Machine-learning estimates, not calculations

zircon, ZrSiO4, Y at a site normally held by Si and Re on the Si sublattice on neighbouring sites by estimated HSE06 => stabilization energy of the pair in Re_Si(+2) + Y_Si(-1) → Re_Si–Y_Si(+1) 0.73 eV
α-GaN, Ti substituting for Ga in the first coordination shell of S occupying one N site by ML-estimated HSE06 => binding energy with pair and constituents neutral 0.29 eV
4H-SiC, Co_C-O_Si complex by ML-HSE06 => binding energy with the Fermi level at mid-gap 2.69 eV
alpha-Al2O3 in R-3c, C_O-Li_Al pair by estimated HSE06 => energy lowering upon pairing, C_O(+3) + Li_Al(-2) → C_O–Li_Al(+1) 3.62 eV
SiGe, ordered as zinc blende (the real alloy is random), first-neighbour pair formed by B occupying one Ge site and substitutional P on the Si site by estimated HSE06 => neutral-state association energy 1.33 eV
zinc-blende InP, vacant In site beside a Fe_In substitution by ML-HSE06 => Fermi-level-dependent binding energy at the valence band's top 0.4 eV
polar orthorhombic HfO2 in Pca21, complex of a W_Hf substitution and a V_Hf vacancy by ML-HSE06 => complex binding energy for total charge -4 0.19 eV
zircon-type HfSiO4, nearest-neighbor pair of Zn substituting for Hf and La replacing a Si atom by surrogate HSE06 => binding energy (positive if they attract) (between neutral defects) 2 eV
cubic In2O3, rhenium on the indium site next to a missing indium atom by ML-predicted HSE06 => stabilization energy of the pair in Re_In(+2) + v_In(-1) → Re_In–v_In(+1) 3.53 eV
zinc-blende ZnSe, Zr on Zn's site next to interstitial Cl by ML-HSE06 => binding energy of the complex formed via Zr_Zn(+2) + Cl_i(-1) → Zr_Zn–Cl_i(+1) 1.08 eV
hexagonal La2O3, C on La's site next to Si on O's site by ML-predicted HSE06 => complex binding energy, C_La(-1) + Si_O(-2) → C_La–Si_O(-3) 3.08 eV
silicon, extra, interstitial N atom beside B on the Si site by ML-HSE06 => neutral-state association energy 1.73 eV
diamond-cubic Ge in Fd-3m, substitutional Zn on the Ge site next to a single Bi atom replacing Ge by estimated HSE06 => neutral complex dissociation energy 1.55 eV
2H-MoS2 in P63/mmc, Y occupying one Mo site and an extra N atom between lattice sites on neighbouring sites by ML-predicted HSE06 => binding energy of the pair in charge state -1 1.09 eV
cubic Sc2O3 in Ia-3, complex of P on the Sc site and a Li interstitial by ML-estimated HSE06 => binding energy for all-neutral constituents 1.38 eV
wurtzite ZnO, nearest-neighbour configuration of Sn occupying one Zn site and one Y atom in place of a host Zn atom by estimated HSE06 => binding energy at E_F = mid-gap -0.84 eV